* monoclinic Co(YF4)F (C2/c), (11-1) slab, from the bulk band edges: ML-r2SCAN+U valence band maximum below the vacuum level 7.03 eV
* orthorhombic BaLaAgO2S (Cmcm), (100) slab, from the bulk band edges: ML-r2SCAN+rVV10 valence band maximum below the vacuum level 4.11 eV